Properties predicted by machine learning for possibly hypothetical materials

Within ML-r2SCAN, Sr2La6Nd9Lu3 (P4/mmm) is found to have a C12 of 11 GPa.
Within ML-r2SCAN, SrSc2Ti9 (P4/mmm) is found to have a C12 of 44 GPa.
Within ML-r2SCAN+rVV10 and r2SCAN, SrAl2S4 (I422) is found to have a C12 of 22 GPa.
Within ML-r2SCAN+U, Ca4MgHg3Ti8O24 (C2) is found to have a C12 of 95 GPa.